Surrogate-model predictions

When the Pt(110)/Zr(10-10) interface is calculated with ML-estimated r2SCAN+rVV10, the ideal work of separation is 6.22 J/m2.